Values estimated by a neural network for known or invented materials.

crystal & symmetry & system & method & remark & result \\
\hline
chromium nitride & Fm-3m & (210) surface plane, from the bulk band edges & ML-DFT (r2SCAN) & - & valence band maximum below the vacuum level 4.34 eV \\
AsN$_{3}$Zr$_{3}$ & P6$_{3}$/mcm & (21-30) surface plane & ML-DFT (r2SCAN) & - & γ$_{surf}$ 1.38 J/m^2 \\
Al$_{2}$La$_{6}$O & Fm-3m & - & ML-DFT (r2SCAN) & - & plasma frequency ω$_{p}$ 2.98 eV \\
copper(II) gallate & Fd-3m & diffusion of interstitial Cu, ion charge: 2, path: the easiest & ML-r2SCAN on a learned potential's paths & - & migration barrier E$_{m}$ 0.10 eV \\
Al$_{x}$Ga$_{1-x}$As (x = 0.375)/Cd$_{0.0625}$Mg$_{0.9375}$S$_{0.6875}$Se$_{0.3125}$ heterojunction grown on InP(001) & - & - & ML-HSE06 + spin-orbit coupling & this method failed a lab check & valence band offset of Al$_{0.375}$Ga$_{0.625}$As with respect to Cd$_{0.0625}$Mg$_{0.9375}$S$_{0.6875}$Se$_{0.3125}$ 1.97 eV \\
tetragonal Sr$_{4}$As$_{2}$O(101) with a rhombohedral Bi$_{2}$Te$_{3}$(0001) overlayer & - & - & ML-r2SCAN+rVV10 with HSE06 band edges & - & valence band offset of Bi$_{2}$Te$_{3}$ with respect to Sr$_{4}$As$_{2}$O -0.57 eV \\
amorphous Mo45Ge37Si18 oxide & - & - & ML-r2SCAN+rVV10 & a learned potential made the glass & density (d) 3.87 g/cc \\
In$_{4}$N$_{9}$W$_{6}$ & P-62m & (10-10) surface plane & ML-DFT (r2SCAN) & - & workfunction 4.38 eV \\
hexagonal perovskite Ba$_{5}$Nb$_{4}$O$_{15}$(0001) covered by orthorhombic Cu$_{3}$Sn(100) & - & - & ML-r2SCAN+rVV10 & this method failed a lab check & work per unit area to separate the interface into two free surfaces 0.51 J/m^2 \\
F-43m ZnS(100) on Cmcm La3TaO7(100) & - & - & ML-r2SCAN+rVV10 with HSE06 band edges & - & valence band offset of ZnS with respect to La$_{3}$TaO$_{7}$ 1.36 eV \\
As$_{3}$BiTe$_{6}$ & Cm & neutral missing Bi atom, Bi-rich limit & ML-r2SCAN+rVV10 & - & defect formation enthalpy ΔH$_{f}$ 1.71 eV \\
Ag$_{2}$Ba$_{3}$Cs$_{2}$S$_{10}$Sb$_{2}$ & C2/m & - & ML-r2SCAN and r2SCAN+rVV10 & - & clamped-ion dielectric permittivity ε(∞) 5.34 \\